{"formula": "tetragonal Sn(110)/hexagonal HfB2(11-20) stack, coincidence cell 4", "xc": "ML-r²SCAN+rVV10", "contact potential across the interface [eV]": 0.10}